cubic AgOs2Ru3Si4 in Pm-3n | ML-r2SCAN | cohesive energy: 6.01 eV per atom
tetragonal C10Ge6HfV8Zr8 in P4/mmm | ML-r2SCAN | cohesive energy: 6.49 eV per atom